A fitted model's guesses for real and hypothetical materials (not first-principles results)

tetragonal Ca₂RhGa₇ (P4̄m2, no. 115) by ML-r2SCAN -> plasma frequency 4.8 eV
tetragonal RbPrTe₄ (P4/nbm, no. 125) by ML-r2SCAN+rVV10 (remark: 4f levels left out) -> estimated band gap 0.5 eV
monoclinic Ti₂V₂Si₁₂PtRh₂ (C2/c, no. 15) by ML-r2SCAN -> plasma frequency 2.1 eV
monoclinic Sr₄SbBr₅ (P2₁, no. 4) by ML-r2SCAN+rVV10 -> hole effective mass 1.0 m_0